Estimates for ideal, clean interfaces

Within estimated r²SCAN+rVV10, a cubic Mg3NF3(100)/tetragonal Cu2HgSiTe4(001) junction is found to have a work of separation per unit area of 0.79 J/m^2.